Estimates from a network trained on simulations.

Task: estimate the ML-r²SCAN result for Ba2(NO3)(OH)3 (P1).
Answer: hole eff. mass (c direction) 4 m_e